Approximate values from a learned model for known or invented materials

Formula & Symmetry & Method & Remark & Highest optical phonon frequency at Γ [cm^-1] \\
\hline
SrSnGeO5 & C2/c & ML-DFT-r2SCAN & without LO-TO splitting & 841 \\